ML estimates for real and hypothetical materials.

[ML-r2SCAN+rVV10] a-Te-S-Ag (14 at.% S and 13 at.% Ag, balance Te) (remark: a learned potential made the glass): ΔE_f = 0.09 eV per atom
[ML-DFT-r2SCAN] Tb2PtZn (space group Fm-3m), (111) surface: work function φ = 3.08 eV
[ML-r2SCAN+rVV10] BaPtSn (space group Pnma), (210) surface: work function φ = 2.91 eV
[ML-DFT-HSE06] HfKRbO₃ (space group C2/c): electronic contribution to the dielectric constant = 2.87
[ML-DFT-r2SCAN] CuRh₄Sc₃ (space group R3̄m): ΔE_f = -0.83 eV per atom
[ML-RPBE] Pt₄S (space group P4/nmm), (113) facet: adsorption energy of atomic hydrogen at the GGA-RPBE level = -0.45 eV
[ML-r2SCAN+rVV10 with HSE06 band edges] BaSnO₃(110) (Pm3̄m) covered by In₄Se₃(010) (Pnnm): ΔE_v (In₄Se₃ relative to BaSnO₃) = 2.89 eV
[ML-r2SCAN+rVV10 with HSE06 band edges] Si(110) (Fd3̄m) covered by MgCl₂(0001) (P3̄m1), coincidence cell 3: ΔE_v (MgCl₂ relative to Si) = -3.70 eV
[ML-r2SCAN+U] IrNiAgF₆ (space group Imma): ΔE_f = -1.72 eV per atom
[ML-r2SCAN, quasi-harmonic to first order] V₁₆NiGe₂Ru₂ (space group P3m1): mean linear thermal expansion coefficient at 300 K from r2SCAN = 7.1 ppm/K
[ML-r2SCAN with HSE06 band edges] CdRb₂SiTe₂Se₂ (space group Fmm2), tellurium on the cadmium site (remark: further charges may be stable): E(0/−1) - E_VBM = 1.53 eV
[ML-DFT-r2SCAN] zinc metasilicate (space group R3̄): static relative permittivity = 12.3
[ML-DFT-r2SCAN] TiLiHF₆ (space group P1), temperature: 300 K: κ_lat without phonon-isotope scattering = 1.47 W m-1 K-1
[an ML model of the study of a defect (r2SCAN+rVV10, against HSE06's band edges)] ordered In₀.₇₅Al₀.₂₅Sb (space group I4̄2m), interstitial antimony (remark: further charges may be stable): formation energy of the defect with the Fermi level at mid-gap, under growth conditions that favour it = 2.75 eV
[ML-HSE06 + spin-orbit coupling] In₀.₅₆₂₅Al₀.₀₆₂₅Ga₀.₃₇₅P/AlAs interface (substrate: GaAs(001)) (remark: this method failed a lab check): ΔE_v (In₀.₅₆₂₅Al₀.₀₆₂₅Ga₀.₃₇₅P relative to AlAs) = 0.06 eV
[ML-HSE06 + spin-orbit coupling] InGaAs (25% In)/CdSTe (37.5% Te) interface (substrate: ZnTe(110)) (remark: this method failed a lab check): ΔE_c (CdS₀.₆₂₅Te₀.₃₇₅ relative to In₀.₂₅Ga₀.₇₅As) = 0.53 eV